Estimates, from a fitted model

Columns: ML-estimated band gap [electron-volts]; ML-estimated bulk modulus B [GPa]
Ag3CsTe2 is 0.87 28
Zn0.33Cd0.67S is 2.71 65
Cu0.665Ga0.635Ge0.324Sn0.036S2 is 2.19 61
Nd0.2Y0.8OF is 6.56 130
CoCl1.2Br0.8 is 3.71 21
Ba3FeSe4Cl is 1.34 37
Ag5AsCl2Se4 is 1.70 33
ZnAg2Se2 is 1.13 59
CuAl0.8Ga0.2O2 is 3.20 190
Cs2SnI5.04Cl0.96 is 1.46 10
Ca5In4S7Te4 (Imm2, No. 44) is 2.16 39
Al0.74Ga0.26N is 5.16 200
NaZnAs0.6Sb0.4 is 0.77 35
CsFeTe2 is 0.64 17
Li5TeI9 is 1.80 14
Bi0.79Sb1.21Te3 is 0.15 39